Estimates, from a fitted model

Columns: ML-estimated band gap energy [electron volts]; ML-estimated bulk modulus B [GPa]; ML-estimated Debye temperature [K]; ML-estimated highest phonon frequency ω_max [cm⁻¹]
tetragonal BNO4 (I-4, no. 82): 5.57 21.0 381 1544
Mg0.6Ba2.4GeS5: 3.08 43.1 254 441
Ho3CeO6: 3.17 143 382 619
K2V0.92AgAs0.08S4: 1.84 21.2 199 485
NaFe(MoSe4)2: 0.99 25.6 176 348
InHg4As1.8Br4.2: 1.97 23.3 123 246
K2GeAs1.6Si0.4: 1.17 24.5 212 436
Cs2CdS2: 3.54 20.7 150 273
In0.49Ga0.51As: 0.77 65 279 254
CdPS4Ag: 2.71 38.7 228 536
GaO2H6SCl3: 5.28 12.5 227 2800
Sm(AuS)3: 1.80 60 158 324
Ba0.4Sr0.6Co0.92Al0.16Si1.92O6: 3.66 102 499 1082
Ti0.96Na0.04O2: 3.25 183 666 844
Lu3SbO7: 4.71 169 435 827
AgDySe1.4S0.6: 1.88 59 211 269
Ba0.99Sr0.01Mn2S3: 2.35 51 286 325
tetragonal BaBe2P0.3N1.7 (I4/mcm, no. 140): 1.86 87 470 981
Eu6Y8Tl2S19: 1.83 62 261 307
Ba2Se3: 1.81 34.5 178 212
triclinic NaPr(IO3)4 (P-1, no. 2): 4.24 37.3 242 806
Yb3P2: 0.62 64 246 246
Cs0.7K0.3TlO: 1.84 22.0 131 399
KGe2BiO6: 3.52 54 320 886
Bi15Pb2S21AuI10: 1.30 27.5 147 317
Ba5As4S0.75O14.25: 4.18 57 296 977
C4H9Br2Ga: 4.70 9.3 206 3180
AlAs0.9P0.1: 2.15 76 400 412
Sn2.1Ge0.9N4: 1.92 189 541 827
Ho3B(SO)3: 2.67 106 332 1036
AgScI4: 2.59 16.9 122 220
KScBi6O11: 2.90 55 242 686